Machine-learning estimates, not calculations

Compound	Functional	Remark	W_sep [J/m²]
Pd3S(001)/Cr(100) interface	estimated r²SCAN+rVV10	-	3.5
YSb(100)/V(110) interface	estimated r²SCAN+rVV10	-	2.58
Ba3P14(010)/SrY2O4(001) interface	estimated r²SCAN+rVV10	-	0.93
HfW2(111)/InS(010) interface	estimated r²SCAN+rVV10	this method failed a lab check: work of separation	3.62
FeRh(110)/CuGaS2(101) interface	estimated r²SCAN+rVV10	this method failed a lab check: work of separation	1.76
SrN2O6(110)/HfPdSn(110) interface	estimated r²SCAN+rVV10	-	1.83
P63/mmc Ru(0001) on F-43m GaP(100)	estimated r²SCAN+rVV10	this method failed a lab check: work of separation	3.54
VTc(100)/CdF2(110) interface	estimated r²SCAN+rVV10	this method failed a lab check: work of separation	2.44
Ge(110)/NaN3(11-20) interface	estimated r²SCAN+rVV10	-	0.48
Zr(10-10)/MnPt(001) interface	estimated r²SCAN+rVV10	-	4.1
P6/mmm TiB2(10-11) on Im-3m Cs(110)	estimated r²SCAN+rVV10	-	0.95
ThIr5(10-10)/Li3P(0001) interface	estimated r²SCAN+rVV10	this method failed a lab check: work of separation	1.75